# Surrogate-model predictions for known or invented materials (not calculations)

We ran ML-r²SCAN+SOC on RbCdAsO4 (P21/m) and found that its conduction spin splitting coefficient α is 0.0000 eV Å. We ran ML-r2SCAN on a neutral vacancy on the manganese sublattice (VMn) in ErMnAu₄ (Pbam) (μ_Mn at the Mn-rich limit) and found that its unrelaxed formation energy is 1.52 eV. When V₂AuC (P4/nmm) is calculated with ML-r2SCAN, the magnetisation is 0.006 T. We ran ML-r²SCAN+rVV10 on HgP (Pbca) and found that its mean phonon frequency is 174 cm-1. When NaZnTlBr₄ (P2₁/m) is calculated with ML-r²SCAN+rVV10 shifted to the HSE06 gap, the Abbe number is 23.7. We ran ML-r²SCAN+rVV10 on OsSn₆Bi₂ (P6̄2m) and found that its reflectance (650 nm) is 65.0 %. We ran ML-r2SCAN on Y₃Ir₂Pd (P4/mmm) and found that its cohesive energy is 6.01 eV/atom. When La₃Ag₂Al₇ (R3̄m) is calculated with ML-r2SCAN, the states at Fermi level is 0.382 per eV per atom. We ran ML-r²SCAN+rVV10 with HSE06 band edges on BaZnF₄(010) [Cmc2₁] deposited on Ge(110) [Fd3̄m], lattice match 2 and found that its conduction offset (film less substrate) is 1.04 eV. We ran ML-r2SCAN on LaAu₃Ga₄ (P4/mmm) and found that its cohesive energy is 3.74 eV/atom. When InₓGa₁₋ₓAs (x = 0.9375)/AlSb on InAs(001) is calculated with ML-HSE06+SOC, the predicted first layer's gap is 0.266 eV. When RbHgH₃ (Pm3̄m) is calculated with ML-r²SCAN+rVV10 and r²SCAN, the electron polaron binding is 66 meV. We ran ML-HSE06+SOC on AlₓGa₁₋ₓAs (x = 0.5625)/In₀.₁₈₇₅Ga₀.₈₁₂₅As₀.₇₅P₀.₂₅ on InP(001) and found that its predicted first layer's gap is 1.51 eV. We ran ML-r2SCAN on In₆Zn₂CO (C2/c) and found that its bulk over shear modulus is 2.51. When Zr₃O₃N₂ (Cmc2₁) (evaluated at temperature T = 300 K) is calculated with ML-r2SCAN, the heat capacity weighted anharmonic linewidth percent of frequency is 1.84. When Ti₉V₂GaP₆O₃₃ (P1) is calculated with ML-r²SCAN+U shifted to the HSE06 gap, the direct absorption at 589 nm is 3.6 per μm.